## Ca<sub>28</sub>Sb<sub>12</sub>PN<sub>7</sub> (No. 26)
ML-r2SCAN+rVV10 results
states at Fermi level: 0.215 per eV per atom